Estimates, from a fitted model

# ML-estimated elastic constant C12 [GPa]; ML-estimated bulk modulus [GPa]; ML-estimated Debye temperature θ_D [kelvins]
SbF5, 6.3 14.2 230
V0.8Nb0.2, 131 172 330
TbGdSbP, 37.5 73 270
LiKSeO4, 22.8 28.0 310
As0.25N0.75, 12.5 20.4 290
LiS, 25.7 31.8 400
IrZn2, 121 142 280
Nb2ScSi, 97 135 370
Ce(SO4)2, 27.2 36.0 310
Pt8Co, 211 272 260
Cu0.963V0.037, 117 143 340
Zn0.6Cd0.4Se, 45.7 59 230
Fe0.84Ni0.16, 132 146 430
Ta0.82W0.18, 166 213 270
Mn2.43Fe0.47Ca0.12Al1.88Cr0.1Ge3O12, 119 173 600
Na6AsS5Cl, 16.4 25.5 280
Mn3Ga2Si3O12, 115 172 630
Ag0.89Au0.11, 94 111 220
MgAs2, 32.9 41.1 270
Ca(PS3)2 (Pa-3), 20.7 27.8 260
PtKCsI6, 11.3 13.4 110
K0.96Na0.04NbO3, 88 154 510
K2CaNiFe6O12 (Fm-3), 89 109 450
In0.06Sn0.94, 39.7 49.3 170